The numbers that follow are not calculations or measurements: all are machine-learned estimates of what the specified method would give. Some random noise has been added.

With ML-estimated r2SCAN, the interfacial segregation energy for an interface between Rh2Si and Si(110) containing interstitial Hf (remark: an idealized interface) is -2.1 eV.
For the Ba(110)-on-TaN-ended Ta2N(10-11) (ε-Fe2N structure) interface carrying B at 7.1 atoms per nm² (remark: this method has passed no lab check, and failed one on pairs that react), the relaxed adhesion energy (work per area to split the interface, minimized over which surface keeps the impurity) at the ML-estimated r2SCAN+rVV10 level of theory is 2.0 J/m2.
According to ML-estimated r2SCAN, the minimum segregation energy (interface minus semiconductor interior, at the most favourable site) for a single Cu interstitial located at the Si(110)/Ta3Sn (relaxed from COD 4123983) boundary (remark: an idealized interface) equals about -2.42 eV.
In ML-estimated r2SCAN+rVV10, the work of separation after relaxation associated with the Ca(111)/Al-ended 211 MAX-type V2AlC(0001) stack with 8.6e14 atoms/cm² of H between the layers (remark: this method has passed no lab check, and failed one on pairs that react) is about 1.2 J/m².
For Ta(110) on MoSi-ended Mo3Si(001) (A15 structure) with 1 ML of Cl between them (remark: this method has passed no lab check, and failed one on pairs that react), the relaxed work of separation (impurity left on the energetically preferred surface) at the ML-estimated r2SCAN+rVV10 level of theory is about 1.1 J/m².
Note on the Bi(0001)-on-bixbyite-type Sc2O3(110) interface carrying C impurities at 2.9e14 cm⁻² (remark: this method failed a lab check: a work of adhesion's change between two substrates): relaxed work of separation (impurity left on the energetically preferred surface) with ML-estimated r2SCAN+rVV10 is about 0.44 J/m2.
Our ML-estimated r2SCAN estimate of the segregation energy for an extra Au atom between lattice sites at the CaAg/Ge(001) interface (remark: an idealized interface) is -3.5 eV.
Here the complex binding energy (sum of the two neutral formation energies minus that of the neutral pair) for In occupying one Si site next to substitutional Zr on the Ge site in SiGe is given by ML-estimated HSE06 as about 0.05 eV.
According to ML-estimated r2SCAN, the interfacial dopant segregation energy for C at an interstitial site located at the Si(001)/Ni boundary (remark: an idealized interface) equals -2.6 eV.
The entry for Al2O3(0001) (corundum structure) covered first with 6.4e14 atoms/cm² of B and then with Rh(111) (remark: not checked against measurements) records the ML-estimated r2SCAN relaxed adhesion energy (work per area to split the interface, minimized over which surface keeps the impurity) as 2.50 J/m².
We report the ML-estimated r2SCAN relaxed work of separation (cost per unit area of detaching the film, with the impurity on the more favourable face) for TiN(001) in contact with M′-fergusonite-type YTaO4(010) across an interface containing 7.5e14 atoms/cm² of B (remark: not checked against measurements) as 1.1 J/m².
Within the ML-estimated HSE06 approximation, the binding energy (cost of moving the two defects far apart, all species neutral) for a complex of a single Au interstitial and the H-on-As substitution at nearest-neighbour separation in BAs takes the value about 4.6 eV.
With ML-estimated HSE06, the neutral binding energy (referenced to the two isolated neutral defects, positive if pairing is favoured) for interstitial C as a nearest neighbour of the Fe_i defect in C is 5.30 eV.
According to ML-estimated HSE06, the neutral-pair binding energy for Zr at an interstitial site as a nearest neighbour of Cl on the O sublattice in ZrO2 (P21/c) equals -0.53 eV.
The ML-estimated r2SCAN+rVV10 prediction for the separation energy per unit area (after relaxation, impurity kept on the side that minimizes the energy) of an interface holding 3.3 atoms of Cl per square nanometre between TiAl(101) and tetragonal zirconia-type HfO2(101) (remark: this method failed a lab check: a work of adhesion's change between two substrates) is 0.7 J/m².
Method: ML-estimated HSE06; property: binding energy (energy released when two neutral defects form a neutral pair); structure: S substituting for O as a nearest neighbour of N occupying one O site in cuprite Cu2O; value: about 0.2 eV.
Question: For Pt(001)/In2O3(0001) (corundum structure) with 3.2e14 atoms/cm² of Al between film and substrate (remark: this method failed a lab check: a work of adhesion's change between two substrates), what is the impurity-modified work of separation in ML-estimated r2SCAN+rVV10? Answer: 3.2 J/m².
[ML-estimated HSE06] The pair binding energy (energy of the isolated neutral defects minus that of the neutral pair) for a single Co atom replacing Mo with a single B interstitial as its nearest neighbour in bulk 2H-MoS2 is 3.2 eV.
